Surrogate-model predictions

Q: What does ML-estimated DFT-r2SCAN give for W diffusing interstitially in ordered zinc-blende InGaAs2 in No. 115 (+3 charge state)?
A: The migration barrier is 1.26 eV.

Q: What does ML-DFT-HSE06 give for a Zr-on-W substitution paired with a Mn-on-W substitution in tungstenite (tungsten disulphide) in No. 194?
A: The binding energy (Mn_W^0 + Zr_W^-2 ⇌ (Mn_W–Zr_W)^-2, > 0 is attractive) is 0.04 eV.

Task: estimate the surrogate DFT-HSE06 result for Ni in an interstitial position paired with a Zr-on-Al substitution in wurtzite aluminum nitride in No. 186 (remark: shallow levels aren't counted).
Answer: (+2/+3) charge transition level above the VBM 0.43 eV

Task: estimate the ML-DFT-HSE06 result for an Y-on-Hf substitution paired with a W-on-Hf substitution in ferroelectric orthorhombic hafnia (remark: shallow levels aren't counted).
Answer: (-5/-4) charge transition level above the VBM 5.52 eV